Machine-learning estimates, not calculations

Within ML-estimated HSE06, Se on S's site next to Si on Mo's site in 2H-MoS2 (space group P63/mmc) (remark: shallow levels aren't counted) is found to have a (-/0) acceptor level below the conduction band of 1.12 eV. A nearest-neighbor Ca_Ga–Si_Ga pair in beta-gallium oxide was studied in estimated HSE06 (remark: shallow levels aren't counted), where its (0/+) donor level above the valence band equals 0.53 eV. Within surrogate HSE06, a nearest-neighbor Ca_Cd–H_i pair in zinc-blende cadmium telluride (space group F-43m, no. 216) (remark: shallow levels aren't counted) is found to have a (-/+) transition level above the valence band of 1.38 eV. Within ML-predicted r2SCAN, vacancy-assisted diffusion of substitutional lanthanum on carbon sites in 3C-silicon carbide (space group F-43m, no. 216) (charge state +3) is found to have a migration barrier of 6 eV.